Estimates, from a fitted model

ML-estimated compression modulus [GPa]:
NiSbSe3 | 41
NaCdCa2F7 | 70
RbCdF4 | 38
Sr2ZnSi2Se7 | 42
PrTa2 | 100
Ba2YNi3O7 | 120
MnGaCo | 130
AsH4Br3O11 | 20